Estimated by a model fitted to DFT

* indium gallium zinc oxide (P2/m, monoclinic), pair made of an oxygen antisite on the gallium site and a substitutional rhenium impurity at the gallium site, ordered alloy phase: surrogate HSE06 binding energy Eb (O_Ga^0 + Re_Ga^2+ -> (O_Ga–Re_Ga)^2+, positive if bound) 1.41 eV